About these data: all values are estimated by a machine-learned model of the named method and are neither calculated nor measured. Some random noise has been added.

If you need the pair binding energy (neutral pair from neutral constituents, positive = bound) for C on As's site next to Sc on B's site in cubic BAs (F-43m), surrogate hybrid DFT (HSE06) gives 2.1 eV.
At the surrogate r²SCAN+rVV10 level, the film-substrate work of separation (including relaxation, with the impurity remaining on the surface where it is more stable) for CoAl(110)/Ta-terminated TaN(10-11) (tungsten carbide structure) with 12.2 atoms of Cl per square nanometre between film and substrate (remark: this method has passed no lab check, and failed one on pairs that react) is 1.6 J/m^2.
Turning to a F substitutional on Ge neighboring interstitial H in zinc-blende Si₀.₅Ge₀.₅ (alloy in an ordered configuration), the surrogate hybrid DFT (HSE06) binding energy (positive if they attract) (between neutral defects) amounts to about 2.5 eV.
When a vacancy of Si next to Zr on Si's site in 4H-SiC (P63mc) is treated with surrogate hybrid DFT (HSE06), the binding energy Eb for neutral defects (> 0 is attractive) is 0.14 eV.
For reference, the surrogate hybrid DFT (HSE06) complex binding energy (positive = bound) for neutral pair from neutral constituents for Sr on In's site next to interstitial F in InGaZnO4 (P2/m, an ordered alloy) is 0.9 eV.
The surrogate DFT (r2SCAN) prediction for the best-site segregation energy (interface minus semiconductor interior) of a single Pt interstitial at the interface of Si(110) with an overlayer of RhSi (FeSi type) (remark: an idealized interface) is -2.1 eV.
The surrogate hybrid DFT (HSE06) data give the binding energy for neutral pair from neutral constituents (positive means attraction) for the Pd–Cr complex (Pd_i–Cr_Mo) in molybdenite (MoS2) (P63/mmc) as 1.15 eV.
[surrogate hybrid DFT (HSE06)] The pair binding energy (energy cost of separating the pair) for neutral pair from neutral constituents for B on La's site next to Ga on Al's site in rhombohedral LaAlO3 (R-3c) is 0.4 eV.
